ML estimates for possibly hypothetical materials.

compound	space group	system	functional	remark	result
In$_{0.25}$Al$_{0.4375}$Ga$_{0.3125}$N–Al$_{0.75}$Ga$_{0.25}$N heterointerface, (0001) orientation, at the in-plane lattice constant of GaN	-	-	ML-HSE06 with spin–orbit coupling	this method failed a lab check	conduction band offset (second layer relative to the first layer) 1.15 eV
BaGa(HAsO$_{4}$)(AsO$_{4}$)·2H$_{2}$O	P2$_{1}$	(100) surface	ML-r²SCAN+rVV10	-	surface energy 0.59 J m-2
non-crystalline Ni$_{49}$B$_{31}$Fe$_{20}$	-	-	ML-DFT (r2SCAN)	a learned potential made the glass; the modulus is about 15% above a fully relaxed glass's	Young modulus 166 GPa
I1 Li2 O6 Sc1	R3	bromine atom occupying an oxygen lattice site (BrO)	ML-r²SCAN with HSE06 band edges	further charges may be stable	(1+/0) CTL above the VBM 3.26 eV
Rb2 Te3 Ti1	P2$_{1}$/c	-	ML-r²SCAN+rVV10	-	effective mass of a hole (m*$_{h}$) 1.15 m₀
Mg4 O5	C2/m	-	ML-DFT (r2SCAN)	-	G 79 GPa
O6 P2 Pt1	Pmna	(101) surface, from the bulk band edges	ML-hybrid DFT (HSE06)	-	E$_{vac}$ − E$_{VBM}$ 8.77 eV
S2 Sb2 Te1	C2/m	-	ML-r²SCAN+rVV10	-	electron band mass 0.31 m₀
SrNbO$_{3}$(010) [Pnma]/Cu$_{2}$ZnGeSe$_{4}$(001) [I$\bar{4}$2m]	-	-	ML-r²SCAN+rVV10	this method failed a lab check	work of separation W$_{sep}$ 1.47 J m-2
amorphous Si22Ag4S74	-	-	ML-r²SCAN+rVV10	a learned potential made the glass	density 2.23 g/cm3
PdGe/diamond(100) interface	-	-	ML-r²SCAN with HSE06 band edges	this method failed a lab check	Schottky barrier Φ$_{n}$ 4.56 eV
Au1 Cl4 Li1	C2/c	sulfur atom occupying a chlorine lattice site (SCl), Δμ at the growth limit of lowest defect ΔH$_{f}$	ML-r²SCAN with HSE06 band edges	further charges may be stable	defect formation energy at mid-gap 2.62 eV
As2 O6 Sc1 Tl3	P$\bar{3}$m1	-	ML-DFT (r2SCAN)	-	electron band mass 0.60 m₀
BaCa2BiP3	Pnma	La on Ba's site	ML-r²SCAN with HSE06 band edges	further charges may be stable	(1+/0) CTL above the VBM 1.06 eV
Ge1 La6 Zn5	Cmmm	-	ML-DFT (r2SCAN)	-	E$_{form}$ -0.41 eV per atom
Nb2 O7 Sn2	P2/c	(11$\bar{1}$) surface	ML-r²SCAN+U+rVV10	-	E$_{vac}$ − E$_{VBM}$ 6.21 eV